Machine-learning estimates, not calculations

monoclinic hafnium oxide, (Sr_Hf + As_Hf) complex by ML-estimated DFT-HSE06 -> binding energy (positive if they attract) (As_Hf(+1) + Sr_Hf(+1) → As_Hf–Sr_Hf(+2)) 0.71 eV
gallium nitride, (P_N + Ni_Ga) complex by estimated DFT-HSE06 -> binding energy (positive if they attract) (between neutral defects) 0.8 eV
germanium, (Fe_i + Bi_Ge) complex by estimated DFT-HSE06 (remark: shallow levels aren't counted) -> transition level above valence band (+2/+1) 0.18 eV
tungstenite (tungsten disulfide) (P63/mmc, no. 194), (Cl_i + F_S) complex by ML-predicted DFT-HSE06 -> binding energy (positive if they attract) (F_S(0) + Cl_i(0) → F_S–Cl_i(0)) 1.29 eV